Estimates for ideal, clean interfaces

We ran surrogate r2SCAN+rVV10 on the tetragonal CoPt(100)/cubic RuSi(100) interface (remark: this method failed a lab check: work of separation) and found that its work of separation per unit area is 3.73 J/m2.
We ran surrogate r2SCAN+rVV10 on the fluorite-type PtIn2(111)/hexagonal Sr3GaN3(0001) interface (remark: this method failed a lab check: work of separation) and found that its work of separation per unit area is 1.64 J/m2.
We ran surrogate r2SCAN+rVV10 on the orthorhombic Ti6Ge5(010)/A15 Nb3Te(100) interface and found that its work of separation per unit area is 3.39 J/m2.
When Fm-3m Pt(110) on I41/amd Mg2NF(101) is calculated with surrogate r2SCAN+rVV10 (remark: this method failed a lab check: work of separation), the work of separation per unit area is 1.82 J/m2.
When Fm-3m ScB12(111) on Fm-3m PbSe(111) is calculated with surrogate r2SCAN+rVV10 (remark: this method failed a lab check: work of separation), the work of separation per unit area is 0.83 J/m2.
When the YTaO4(−111)/Pd(001) interface is calculated with surrogate r2SCAN+rVV10 (remark: this method failed a lab check: a work of adhesion's change between two substrates), the interface separation energy is 1.06 J/m2.
We ran surrogate r2SCAN+rVV10 on the tetragonal CoPt(001)/orthorhombic Sr2Ta2O7(010) interface (remark: this method failed a lab check: work of separation) and found that its work of separation per unit area is 1.07 J/m2.
We ran surrogate r2SCAN+rVV10 on P-3m1 Ta2C(0001) on P6/mmm BaAg5(11-21) and found that its work of separation per unit area is 2.66 J/m2.